Surrogate-model predictions

According to ML-estimated r²SCAN+rVV10, Ia-3 Lu2O3(110) on Pnma P2O5(100) has a work of separation of 0.6 J/m^2.

At the ML-estimated r²SCAN+rVV10 level, Pm-3m NdCd(111) on Pm-3m ZrIr3(111) shows a work of separation of 3.7 J/m^2.

At the ML-estimated r²SCAN+rVV10 level, the cubic TiIr3 (100)/tetragonal Zr2Ni (211) interface shows a work of separation of 5.6 J/m^2.

At the ML-estimated r²SCAN+rVV10 level, the body-centered tetragonal In (101)/hexagonal Ta5N6 (0001) interface shows a work of separation of 2 J/m^2.

At the ML-estimated r²SCAN+rVV10 level, the cubic MgAg (110)/hexagonal MoC (10-10) interface shows a work of separation of 2.7 J/m^2.

According to ML-estimated r²SCAN+rVV10, NiAl (110)/Sn-terminated Ti2SnC (0001) (remark: this method has passed no lab check, and failed one on pairs that react) has a work of separation of 2.1 J/m^2.

At the ML-estimated r²SCAN+rVV10 level, the monoclinic Ni3Sn4 (20-1)/cubic LaH2 (111) interface shows a work of separation of 1.8 J/m^2.

At the ML-estimated r²SCAN+rVV10 level, P63/mmc Ti2AlN(0001) on Pnnm Pd2B(110) shows a work of separation of 4.1 J/m^2.